Surrogate-model predictions for known or invented materials:

Task: estimate the ML model of the study of adsorption in HSE06+D4 (starting from r2SCAN's structures) result for the (001) surface of CaMg5 (P21/c).
Answer: adsorption energy of H by HSE06+D4 -0.4 eV

Q: What does ML-RPBE give for the (10-11) facet of C1 Fe3 Zn1 (R-3m)?
A: The adsorption energy of N by RPBE is -0.3 eV.

Q: What does ML-r²SCAN give for the (110) facet of Al1 In7 P8 (F-43m)?
A: The adsorption energy of F by r2SCAN is -0.8 eV.

Q: What does ML-r²SCAN give for the (061) facet of B1 Hf1 Mo1 (Cmcm)?
A: The adsorption energy of OOH by r2SCAN is 1.6 eV.

Task: estimate the ML model of the study of adsorption in HSE06 (starting from r2SCAN's structures) result for the (210) facet of Cu1 Li1 Ni1 Sn1 (F-43m).
Answer: adsorption energy of CO by HSE06 -1.7 eV

Task: estimate the ML model of the study of adsorption in HSE06 (starting from r2SCAN's structures) result for the (3-1-24) facet of Ni13 O14 Pb1 (R-3).
Answer: adsorption energy of CO by HSE06 -1.0 eV

Q: What does ML-r²SCAN give for the (111) surface of Tm2GeTe4 (P2/c)?
A: The adsorption energy of S by r2SCAN is -0.5 eV.

Q: What does ML-RPBE give for the (11-1) surface of Zn3Cu6Ag2SnTe12 (P21/c)?
A: The adsorption energy of N by RPBE is 1.8 eV.

Task: estimate the ML model of the study of adsorption in HSE06 (starting from r2SCAN+rVV10's structures) result for the (102) surface of CuMg2GaTe4 (I-42m).
Answer: adsorption energy of O by HSE06 1.2 eV

Task: estimate the ML-r²SCAN result for the (201) facet of Ho2 In1 Pd2 (P4/mbm).
Answer: adsorption energy of H by r2SCAN -0.6 eV

Q: What does an ML model of the study of adsorption in HSE06 (starting from r2SCAN's structures) give for the (10-10) surface of Ba3Co2O6 (R-3c)?
A: The adsorption energy of H by HSE06 is -1.6 eV.

Q: What does ML-RPBE give for the (210) surface of NpNi3Ge2Pt3 (P42/nmc)?
A: The adsorption energy of H by RPBE is -0.4 eV.

Task: estimate the ML-RPBE result for the (130) surface of Ca2Rh3Ge5 (Cmmm).
Answer: adsorption energy of CO by RPBE -1.3 eV

Task: estimate the ML-RPBE result for the (010) surface of Cu2AgPd9Pt12 (P-1).
Answer: adsorption energy of CO by RPBE -1.6 eV

Task: estimate the ML model of the study of adsorption in HSE06+D4 (starting from r2SCAN+rVV10's structures) result for the (001) surface of Li2ZnGeO4 (I-42m).
Answer: adsorption energy of CO by HSE06+D4 -0.5 eV

Q: What does ML-RPBE give for the (111) facet of L12 MgPt3?
A: The adsorption energy of H by RPBE is -0.5 eV.

Task: estimate the ML model of the study of adsorption in HSE06 (starting from r2SCAN's structures) result for the (201) surface of GdHfGe (P4/nmm).
Answer: adsorption energy of H by HSE06 -1.3 eV

Q: What does an ML model of the study of adsorption in HSE06+D4 (starting from r2SCAN's structures) give for the (102) facet of Be15 Cu1 S16 (I-42m)?
A: The adsorption energy of OH by HSE06+D4 is -0.1 eV.

Q: What does ML-BEEF-vdW, on RPBE's structures give for the (11-24) facet of Cu1 Ir1 O6 Te1 (P-31c)?
A: The adsorption energy of CO by BEEF-vdW is -1.5 eV.

Task: estimate the ML-r²SCAN result for the (10-11) surface of Mo2Te2C (P63/mmc).
Answer: adsorption energy of O by r2SCAN -0.1 eV

Task: estimate the ML-r²SCAN result for the (10-11) facet of Sb3 Y2 (R-3m).
Answer: adsorption energy of OOH by r2SCAN 2.3 eV

Q: What does an ML model of the study of adsorption in HSE06+D4 (starting from r2SCAN's structures) give for the (10-10) surface of YMg3P3 (P63/mmc)?
A: The adsorption energy of CO by HSE06+D4 is -0.6 eV.

Q: What does an ML model of the study of adsorption in HSE06+D4 (starting from r2SCAN's structures) give for the (121) surface of NaHgIn (Pnma)?
A: The adsorption energy of H by HSE06+D4 is 0.1 eV.

Task: estimate the ML-RPBE result for the (10-10) surface of DyMgAg (P-62m).
Answer: adsorption energy of H by RPBE -0.8 eV

Q: What does ML-RPBE give for the (101) facet of Co1 Ga10 Pd1 Ti4 (P4/mmm)?
A: The adsorption energy of CO by RPBE is -1.4 eV.

Task: estimate the ML model of the study of adsorption in HSE06 (starting from r2SCAN's structures) result for the (001) facet of N3 Ti2 Zr2 (C2/m).
Answer: adsorption energy of Cl by HSE06 -3.0 eV

Task: estimate the ML model of the study of adsorption in HSE06+D4 (starting from r2SCAN's structures) result for the (105) facet of Ga2 In1 Sr5 (I4/mcm).
Answer: adsorption energy of H by HSE06+D4 -0.8 eV

Task: estimate the ML model of the study of adsorption in HSE06+D4 (starting from r2SCAN's structures) result for the (2-1-16) surface of ScCo16Si15 (R3).
Answer: adsorption energy of OH by HSE06+D4 -1.4 eV

Q: What does ML-RPBE give for the (0001) facet of Mo9 Zn1 (R-3m)?
A: The adsorption energy of H by RPBE is -0.4 eV.

Q: What does an ML model of the study of adsorption in HSE06+D4 (starting from r2SCAN's structures) give for the (0001) facet of C1 N2 Zr3 (P-3m1)?
A: The adsorption energy of F by HSE06+D4 is -3.1 eV.

Task: estimate the ML model of the study of adsorption in HSE06+D4 (starting from r2SCAN's structures) result for the (10-10) facet of Hf2 In1 N1 (P63/mmc).
Answer: adsorption energy of CO by HSE06+D4 -1.6 eV

Task: estimate the ML-RPBE result for the (011) facet of perovskite PrScO3.
Answer: adsorption energy of H by RPBE 0.8 eV